Estimates for ideal, clean interfaces

- monoclinic AlNbO₄ (201̄) deposited on tetragonal Sr₂ZnN₂ (001): surrogate r2SCAN+rVV10 ideal work of separation 2.4 J m⁻²
- monoclinic HfTe₃ (001) deposited on orthorhombic BiTi₈O₇ (010): surrogate r2SCAN+rVV10 ideal work of separation 1.32 J m⁻²
- tetragonal NbP (101) deposited on MAX-phase Ti₂GaN (101̄0): surrogate r2SCAN+rVV10 ideal work of separation 2.28 J m⁻²
- cubic VH₂ (111) deposited on orthorhombic ZrTe₅ (010): surrogate r2SCAN+rVV10 ideal work of separation 0.51 J m⁻²
- Fm-3m LaBi(100) on Fm-3m VN(100): surrogate r2SCAN+rVV10 ideal work of separation 1.1 J m⁻²
- hexagonal Dy (101̄0) deposited on anti-Ruddlesden-Popper Ca₄P₂O (001): surrogate r2SCAN+rVV10 (remark: this method failed a lab check: work of separation) ideal work of separation 1.23 J m⁻²
- I41/a BaWO4(001) on P4/nmm CaHBr(001): surrogate r2SCAN+rVV10 ideal work of separation 0.42 J m⁻²
- fcc Ni (100) deposited on monoclinic Sr₂Ru₃O₁₀ (101̄): surrogate r2SCAN+rVV10 ideal work of separation 3.12 J m⁻²
- TiSi₂ (021) (Cmcm) deposited on hexagonal Pt₂Si₃ (0001): surrogate r2SCAN+rVV10 ideal work of separation 2.63 J m⁻²
- Fd-3m LaRu2(111) on P63/mmc La(0001): surrogate r2SCAN+rVV10 ideal work of separation 2.5 J m⁻²
- TiSi₂ (021) (Cmcm) deposited on cubic TbHg (100): surrogate r2SCAN+rVV10 ideal work of separation 3.06 J m⁻²
- hexagonal Ti (0001) deposited on tetragonal Co₂B (101): surrogate r2SCAN+rVV10 ideal work of separation 5.74 J m⁻²
- tetragonal CuInSe₂ (101) deposited on trigonal BaMg₂P₂ (101̄1): surrogate r2SCAN+rVV10 ideal work of separation 0.76 J m⁻²
- Fd-3m MgSc2S4(100) on P43212 SiO2(001): surrogate r2SCAN+rVV10 ideal work of separation 2.79 J m⁻²
- tetragonal Ta₅Si₃ (110) deposited on trigonal Ti₂O (0001): surrogate r2SCAN+rVV10 ideal work of separation 4.96 J m⁻²
- Pm-3m HfIr3(100) on Pm-3m TbHg(100): surrogate r2SCAN+rVV10 ideal work of separation 4.46 J m⁻²
- cubic BaMoO₃ (100) deposited on tetragonal TiSb₂ (110): surrogate r2SCAN+rVV10 ideal work of separation 1.89 J m⁻²
- bcc Ta (100) deposited on tetragonal MnPd (101): surrogate r2SCAN+rVV10 ideal work of separation 4 J m⁻²
- tetragonal BaNb₄O₆ (001) deposited on cubic LaN (100): surrogate r2SCAN+rVV10 (remark: this method failed a lab check: work of separation) ideal work of separation 1.62 J m⁻²
- hexagonal Nb₃S₄ (101̄0) deposited on cubic SiC₂N₄ (110): surrogate r2SCAN+rVV10 (remark: this method failed a lab check: work of separation) ideal work of separation 0.94 J m⁻²
- orthorhombic Nb₃B₄ (001) deposited on hexagonal BaNiO₃ (101̄0): surrogate r2SCAN+rVV10 (remark: this method failed a lab check: work of separation) ideal work of separation 3 J m⁻²
- orthorhombic PdGe (011) deposited on cubic Ge (111): surrogate r2SCAN+rVV10 (remark: this method failed a lab check: work of separation) ideal work of separation 1.83 J m⁻²
- Pm-3m CsPbBr3(100) on R-3m CuCrO2(1-102): surrogate r2SCAN+rVV10 ideal work of separation 0.68 J m⁻²
- orthorhombic CrB (010) deposited on wurtz-kesterite Ag₂ZnSiS₄ (010): surrogate r2SCAN+rVV10 (remark: this method failed a lab check: work of separation) ideal work of separation 1.9 J m⁻²
- ilmenite-type CaSnO₃ (011̄2) deposited on orthorhombic BaMgF₄ (010): surrogate r2SCAN+rVV10 ideal work of separation 0.85 J m⁻²
- monoclinic Ta₂Se₃ (101̄) deposited on hexagonal SrP (101̄0): surrogate r2SCAN+rVV10 (remark: this method failed a lab check: work of separation) ideal work of separation 0.89 J m⁻²
- L10 MnPt (001) deposited on tetragonal Sn (100): surrogate r2SCAN+rVV10 ideal work of separation 2.78 J m⁻²
- TiN(001) on LaOCl(001) (matlockite structure): surrogate r2SCAN+rVV10 (remark: this method failed a lab check: a work of adhesion's change between two substrates) ideal work of separation 0.49 J m⁻²
- rhombohedral Y₂C (0001) deposited on hexagonal Dy (101̄0): surrogate r2SCAN+rVV10 ideal work of separation 1.69 J m⁻²
- orthorhombic Ca₂Sn (100) deposited on rhombohedral KSmS₂ (0001): surrogate r2SCAN+rVV10 ideal work of separation 0.82 J m⁻²
- Cmcm YGe3(001) on R-3m NaLuS2(0001): surrogate r2SCAN+rVV10 (remark: this method failed a lab check: work of separation) ideal work of separation 0.81 J m⁻²
- Ca (001)–orthorhombic perovskite-type YAlO₃ (010) interface: surrogate r2SCAN+rVV10 (remark: this method failed a lab check: a work of adhesion's change between two substrates) ideal work of separation 2.68 J m⁻²